Estimated by a model fitted to DFT

* NiAl(110) on Nb2O5(111) (B-type pentoxide structure): surrogate r²SCAN+rVV10 (remark: this method failed a lab check: a work of adhesion's change between two substrates) work of separation 1.07 J/m²